Estimated by a model fitted to DFT

Calculations on Li(110) bonded to diamond-type C(111) with ML-estimated r²SCAN+rVV10 (remark: this method failed its lab check) yield an ideal work of separation (W_sep) of 1.5 J/m2.

Calculations on tetragonal KInTe2(110) on a cubic BAs(110) substrate with ML-estimated r²SCAN+rVV10 yield a separation work of 0.6 J/m2.

With ML-estimated r²SCAN+rVV10, we obtain for hexagonal TaSi2(10-10) on a trigonal Ho2O2Se(0001) substrate (remark: this method failed a lab check: work of separation) a separation work of 1.7 J/m2.

With ML-estimated r²SCAN+rVV10, we obtain for hexagonal NdGa2(0001) on a tetragonal BaTiO3(110) substrate (remark: this method failed a lab check: work of separation) a separation work of 1.8 J/m2.

Calculations on cubic ScPd3(100) on a double perovskite Ca3WO6(001) substrate with ML-estimated r²SCAN+rVV10 (remark: this method failed a lab check: work of separation) yield a separation work of 2.2 J/m2.

With ML-estimated r²SCAN+rVV10, we obtain for monoclinic TiO(201) on a hexagonal MoP(10-11) substrate a separation work of 2.8 J/m2.

With ML-estimated r²SCAN+rVV10, we obtain for body-centered cubic Li(110) on a rhombohedral RbSmSe2(10-14) substrate (remark: this method failed a lab check: work of separation) a separation work of 0.8 J/m2.

Calculations on tetragonal WSi2(110) on a cubic RbF(100) substrate with ML-estimated r²SCAN+rVV10 (remark: this method failed a lab check: work of separation) yield a separation work of 0.8 J/m2.

Calculations on Ag(111) bonded to Ta-ended Ta2N(0001) with ML-estimated r²SCAN+rVV10 (remark: this method has passed no lab check, and failed one on pairs that react) yield an ideal work of separation (W_sep) of 3.2 J/m2.

With ML-estimated r²SCAN+rVV10, we obtain for B1 LiF(100) on a trigonal SnSe2(0001) substrate a separation work of 0.2 J/m2.

With ML-estimated r²SCAN+rVV10, we obtain for tetragonal Ba2Nb5O9(001) on a cubic FeRh(110) substrate a separation work of 2 J/m2.

With ML-estimated r²SCAN+rVV10, we obtain for RuAl(110) bonded to Ti-ended Ti5Si3(0001) (remark: this method has passed no lab check, and failed one on pairs that react) an ideal work of separation (W_sep) of 3.7 J/m2.